Compound & Method & Remark & Formation energy E$_{f}$ [eV/atom] \\
\hline
amorphous Cu74Ti20Cr6 & ML-r²SCAN & a learned potential made the glass & 0.06 \\